The standard ML-estimated linear thermal expansion coefficient of Sr3O4 is 18 ppm/K.
The standard ML-estimated dielectric constant of Co2.9Ni0.1O4 is 14.5.
The standard ML-estimated elastic constant C12 of Al3CuB4F23 is 47.3 GPa.
The standard ML-estimated thermal conductivity of Bi3Cs3CuS7 is 0.352 W m⁻¹ K⁻¹.
The standard ML-estimated a lattice parameter of Ti5Ge2Pd (space group I4/mcm) is 8.88 Å.
The standard ML-estimated forbidden gap of La0.9Ti1.1O2.28N0.66 is 1.49 eV.
The standard ML-estimated forbidden gap of Hg0.4Cd0.6Br2 is 2.98 eV.
The standard ML-estimated formation enthalpy of GeSbS is -0.28 eV per atom.
The standard ML-estimated out-of-plane lattice constant of P-62m Ga6CdTe2 is 8.55 Å.
The standard ML-estimated bulk modulus of CO8Y4 is 126 GPa.
The standard ML-estimated shear modulus G of Al0.8Co6.32W0.8536Ge0.0264 is 107 gigapascals.
The standard ML-estimated forbidden gap of Eu2GeO4 is 2.48 eV.